Estimates, from a fitted model

# ML-estimated thermal conductivity [W/(cm K)]; ML-estimated bulk modulus B [GPa]; ML-estimated highest optical mode frequency [cm⁻¹]
lithium sodium platinum oxide (Li₀.₁Na₁.₉PtO₃) = 0.0425 100 586
gallium chloride (GaCl) = 0.0126 18 193
triclinic zirconium silver sulfide (ZrAg₄S₄) (space group P-1, no. 2) = 0.00387 49 357
tetragonal B₂Ni₅P (space group I4/mcm, no. 140) = 0.193 210 650
zirconium thallium zinc sulfide (Zr₃Tl₂Zn₄S₁₁) = 0.0094 41 387
Ni₂S₄Si = 0.0310 90 533
sodium silver telluride (NaAg₅Te₃) = 0.00223 40 183
NiLaSeO = 0.0257 80 438
mercury barium zirconium sulfide (Hg₀.₉₅Ba₀.₀₅ZrS₃) = 0.0090 52 376
cesium rubidium iodide (Cs₀.₈Rb₀.₂I) = 0.0076 13 75.2
N₂S₃Y₄ = 0.0414 79 506
Ca3.65Gd0.35Mn3 = 0.0212 31 254
Gd₃LaNaNbO₉ = 0.0129 120 754
Sb₀.₉Se₀.₁ = 0.079 39 164
CdCl₄P₂Sr = 0.0085 28 410
rubidium gallium silver sulfide (RbGa₂Ag₅S₆) = 0.00310 41 385
calcium niobium nitride (Ca₅NbN₅) = 0.0352 100 747
RuGe2 = 0.061 170 311
Sr₃Ag₄Sn₂ intermetallic = 0.191 48 155
CsIn5Hg4S12 = 0.0080 37 364
TbMnO (space group P-6m2) = 0.0411 120 417
Br₁₄Cd₃Ge₂ = 0.0062 15 244
H₄KMn₆N₃O₃S = 0.0291 60 1906
beryllium aluminum chromium oxide (BeAl₁.₉₉Cr₀.₀₁O₄) = 0.312 250 894